Within ML-r2SCAN+U, monoclinic Cr2Ga2Ni4O13 (space group #9) (at 300 K) is found to have an ω at 90% κph accumulation of 149 cm^-1. tetragonal Nb2VSb6 (space group #136) was studied in ML-r2SCAN+U+rVV10, where its maximum local magnetic moment equals 1.7 μB.